Approximate values: calculated results with some random noise added.

Approximate r²SCAN (VASP, unrelaxed) | B in a void of the film (site 3, with 1 Ti and 2 Si as neighbours) at a contact of amorphous Ti0.50Si0.50 on Si, sample 6 | segregation energy E$_{seg}$ from the bulk | about -0.1 eV
The approximate HSE06 + SOC prediction for the segregation energy E$_{seg}$ from the bulk of a substitutional aluminum impurity at the amorphous-Ti$_{0.62}$Si$_{0.38}$-on-Si contact (sample 2, atomic plane 1, Si site 2, first shell of 3 Ti and 4 Si) is -2.10 eV.
For the segregation energy E$_{seg}$ from the bulk for substitutional Al on Si site 4 of plane 3, with 4 Si nearest neighbors, in sample 2 of an amorphous Ti$_{0.33}$Si$_{0.67}$ contact to Si, the approximate HSE06 + SOC value is about -0.86 eV.
Modelling a substitutional gallium impurity at the a-Ti$_{0.62}$(Si,Ge)0.38-on-Si$_{0.5}$Ge$_{0.5}$ contact (sample 3, atomic plane 2, Si site 1, first shell of 1 Ge and 3 Si) with approximate r²SCAN (VASP, relaxed, k points: 4), one finds that the segregation energy E$_{seg}$ from the bulk is -0.4 eV.
